1. hexagonal CrP2 (chromium diphosphide) [P-6m2]: ML-r²SCAN+rVV10 vibrational Helmholtz energy A_vib at 200 K 54.4 meV/atom
2. rhombohedral PF3 (phosphorus trifluoride) [R-3]: ML-r²SCAN+rVV10 shifted to the HSE06 gap direct optical absorption coefficient α at λ = 589 nm 0.0 per μm
3. monoclinic Sc2RuSi2 [C2/m]: ML-r²SCAN imaginary part of the interband dielectric function at 0.75 eV 35.3
4. monoclinic CuNiW2O8 [C2/c]: ML-HSE06 refractive index (RI) 2.18
5. tetragonal ZnPt5 [P4/mmm]: ML-r²SCAN minimum unscreened ħω_p over polarizations 5.25 eV
6. monoclinic KO2 (potassium superoxide) [C2/c]: ML-r²SCAN energy offset between the first and second valence bands 0.006 eV
7. monoclinic Cs3Y2PuO6 [C2/m]: ML-HSE06 predicted smallest direct gap 2.08 eV
8. tetragonal Ca4PSe2Br [I4/mmm]: ML-r²SCAN mh* along c 1.05 m0
9. trigonal GeSi4H2 [P3m1]: ML-r²SCAN + SOC band gap Eg including spin-orbit coupling (r2SCAN) 0.99 eV
10. rhombohedral AgPaO3 [R-3c], neutral protactinium-site vacancy: ML-r²SCAN total magnetic moment change ΔM upon vacancy formation 1.435 μ_B
11. orthorhombic Ba4Cu6B9Pd11Ru3 [Fddd]: ML-r²SCAN degree of spin polarisation at the Fermi energy 1 %
12. tetragonal Ti5Ni4Ga [P4/m]: ML-r²SCAN stiffness coefficient c44 70.1 GPa
13. triclinic Li7TlSn2I8Cl5 [P-1]: ML-r²SCAN+rVV10 and r²SCAN max. polar LO freq. 355 cm-1
14. trigonal ordered SrI0.5Cl1.5 [P-3m1]: ML-r²SCAN+rVV10 shifted to the HSE06 gap n∞ 1.73
15. monoclinic SrWO2F4 [P2/c]: ML-r²SCAN shifted to the HSE06 gap predicted absorption edge offset above Eg 0.091 eV
16. BaFe(MoO4)2 [P-1], at 300 K: ML-r²SCAN+U lattice thermal conductivity along [001] 0.97 W/(m K)